Surrogate-model predictions

## hexagonal Ti(0001)/trigonal Mg3Sb2(01-11) junction
ML-r2SCAN+rVV10 results
remark: this method failed a lab check: work of separation
work of separation W_sep: 1.94 J/m^2

## orthorhombic Cu3Al(001)/monoclinic MgV2O6(001) junction
ML-r2SCAN+rVV10 results
remark: this method failed a lab check: work of separation
work of separation W_sep: 0.96 J/m^2

## hexagonal YSi2(11-20)/orthorhombic YF3(101) junction
ML-r2SCAN+rVV10 results
remark: this method failed a lab check: work of separation
work of separation W_sep: 0.64 J/m^2

## cubic V3Si(110)/tetragonal ZrAl3(001) junction
ML-r2SCAN+rVV10 results
work of separation W_sep: 3.76 J/m^2